{"compound": "PdZnInGa", "space_group": "I4mm", "method": "ML-r²SCAN", "shear modulus [GPa]": 25}
{"compound": "CaAg2Al2", "space_group": "I4/mmm", "system": "(211) surface", "method": "ML-r²SCAN", "work function [eV]": 3.7}
{"compound": "Ta2Se3 (10-1)/Bi2GeTe4 (0001) junction", "method": "ML-r2SCAN+rVV10", "remark": "this method failed a lab check", "work of separation [J/m²]": 0.3}
{"compound": "KRbSe", "space_group": "P4/nmm", "method": "ML-HSE", "predicted band gap [eV]": 2.9}
{"compound": "C14H6Cl2CuN2O8", "space_group": "P-1", "system": "(010) surface, from the bulk band edges", "method": "ML-HSE", "ionization potential [eV]": 7.2}
{"compound": "Be2ScSbN4", "space_group": "I4/mmm", "method": "ML-HSE", "predicted band gap [eV]": 2.0}
{"compound": "Sr24Hf3ZrSe32", "space_group": "Pm-3m", "method": "ML-G0W0 with spin-orbit coupling", "predicted band gap [eV]": 3.1}
{"compound": "ZnAlON", "space_group": "R3m", "method": "ML-r²SCAN", "predicted band gap [eV]": 2.5}
{"compound": "HfO2/WS2 monolayer", "method": "ML-r2SCAN with hybrid band edges", "remark": "a learned potential made the glass; this method failed a lab check", "electron barrier [eV]": 1.9}
{"compound": "Ba2Bi2O5", "space_group": "P2_1/c", "method": "ML-r²SCAN", "formation energy [eV per atom]": -2.1}
{"compound": "In2Zn11", "space_group": "Pm-3", "system": "(111) surface", "method": "ML-r²SCAN", "work function [eV]": 4.2}
{"compound": "AlBSeTe2", "space_group": "Cmc2_1", "system": "(010) surface", "method": "an ML model of the study of adsorption in HSE06+D4 (starting from r2SCAN's structures)", "adsorption energy of CO by HSE06+D4 [eV]": -0.3}
{"compound": "Sc5PdC3Se", "space_group": "C2/m", "method": "ML-r2SCAN, quasi-harmonic to first order", "mean linear thermal expansion at 300 K by r2SCAN [10⁻⁶/K]": 9}
{"compound": "LaRhCuGa2", "space_group": "P4/nmm", "method": "ML-r²SCAN", "formation energy [eV per atom]": -0.7}
{"compound": "Nb3V–ZrO2 interface", "method": "ML-r²SCAN", "remark": "a learned potential made the glass", "unrelaxed work of separation [J/m²]": 3.5}
{"compound": "Sr3YScS6", "space_group": "R-3c", "system": "(11-20) surface, from the bulk band edges", "method": "ML-HSE", "ionization potential [eV]": 4.7}
{"compound": "Al2V3Si4Ru3", "space_group": "I4", "method": "ML-r²SCAN", "predicted band gap [eV]": 0.0}
{"compound": "Mg3CrGa6S6N11", "space_group": "P-1", "method": "ML-r²SCAN", "hole mass [m_e]": 4}
{"compound": "In2GaVO6", "space_group": "P-6m2", "system": "(0001) surface", "method": "ML-r²SCAN", "work function [eV]": 4.7}
{"compound": "Os impurity in Au at T = 600 K", "method": "ML-r²SCAN", "free energy of segregation to grain boundaries [eV]": -0.1}
{"compound": "KBaNdMoO6", "space_group": "F-43m", "system": "(111) surface", "method": "ML-r²SCAN", "surface energy [J/m²]": 1.1}
{"compound": "Y7HfW4N16", "space_group": "P-1", "method": "ML-r2SCAN, quasi-harmonic to first order", "mean linear thermal expansion at 300 K by r2SCAN [10⁻⁶/K]": 6}
{"compound": "CeCo2Pd", "space_group": "R-3m", "system": "(0001) surface", "method": "an ML model of the study of adsorption in HSE06 (starting from r2SCAN's structures)", "adsorption energy of Cl by HSE06 [eV]": -2.3}
{"compound": "a-GeSiSe (atomic ratio Ge:Si:Se = 11:6:83)", "method": "an ML model of a learned potential", "density [g/cm³]": 3.8}